In place of calculations or measurements, all entries below give a machine-learned model's estimate of what the named method would yield. Some random noise has been added.

Evaluating the binding energy (positive if they attract) (between neutral defects) for a S dopant on an O site paired with a N dopant on an O site in monoclinic ZrO₂ with estimated HSE06 gives about 0.75 eV.
With the estimated r²SCAN functional, the relaxed separation work for the Cu(111)/Nb-terminated NbB2(0001) stack with 9.3e14 H atoms per square centimetre between the layers (remark: not checked against measurements) works out to about 2.14 J m⁻².
Using estimated HSE06, we find that the neutral-state binding energy for a single Nb adatom as a nearest neighbour of the Cu adatom in 1L MoSe2 is -0.02 eV.
In this work, the pairing energy (isolated defects minus complex) for neutral defects for an Ag–Fe defect pair (Ag(Ge)–Fe(i)) in diamond-cubic Ge at the estimated HSE06 level is about 1.33 eV.
Within the estimated r2SCAN+rVV10 approximation, the work of separation for Ta2B(101) covered first with 13.8 atoms of Cl per square nanometre and then with Ag(001) (remark: this method has passed no lab check, and failed one on pairs that react) takes the value 1.5 J m⁻².
For the defect in diamond cubic Si (Fd-3m, No. 227) made by adding an extra vanadium atom between lattice sites to a vacancy with four Mg on neighbouring lattice sites, the estimated HSE06 incremental binding energy (separate cluster and interstitial minus the combined complex, all neutral) is about 2.39 eV.
Modelling the Pd(001)/InTaO4(-111) stack with 7.0 atoms of Cl per square nanometre between the layers (remark: not checked against measurements) with estimated r²SCAN, one finds that the relaxed work of separation (cost per unit area of detaching the film, with the impurity on the more favourable face) is 0.1 J m⁻².
Estimated binding energy (positive if they attract) (between neutral defects) for Cr on Si's site next to Sb on C's site in 3C-SiC (F-43m) (estimated HSE06): 2.6 eV.
The estimated r²SCAN value of the bulk-to-interface transfer energy (dopant energy at the best interface site minus that in the semiconductor) for the GdSi/SiGe(001) heterointerface hosting substitutional Ga on the Si site (remark: an idealized interface) is -0.6 eV.
In the estimated r²SCAN description of substitutional Si on the Ge site at the plane of contact between Nb3Ge and Ge(110) (remark: an idealized interface), the segregation energy (negative when the best interface site is more stable than a site inside the semiconductor) is -0.1 eV.
The short answer is that the estimated HSE06 binding energy (positive if they attract) (between neutral defects) for a pair made of a tantalum interstitial defect and a titanium interstitial defect in wurtzite GaN (P6_3mc) is about 1.2 eV.
The short answer is that the estimated HSE06 pairing energy for neutral pair from neutral constituents (positive if bound) for a La substitutional adjacent to a Be substitutional in diamond cubic Si is 2.16 eV.
Estimated HSE06 predicts the binding energy of the complex (neutral pair from neutral constituents, positive means attraction) for the boron self-interstitial adjacent to boron-site hafnium (B$_{i}$–Hf$_{B}$) in c-BN to be 0.24 eV.
Method: estimated r²SCAN; property: relaxed separation work (lower of the values for leaving the impurity on the film or on the substrate); structure: V(110) on Zr-terminated Zr2SnC(0001) with 6.1e14 atoms/cm² of Al between them (remark: not checked against measurements); value: about 2.7 J m⁻².
In estimated HSE06, the pairing energy (> 0 is attractive) for neutral defects associated with a titanium–carbon defect pair (Ti_Ga–C_Sb) in GaSb (gallium(III) antimonide) is 1.2 eV.
